# Neural-network predictions for real and hypothetical materials (not simulated directly)

Bi₂Mg₂Te₅ (P3̄m1) / ML-r²SCAN / mean electron effective mass: 0.28 electron masses
BaGeV₂O₈ (C2/m) / ML-r²SCAN / mean electron effective mass: 3.2 electron masses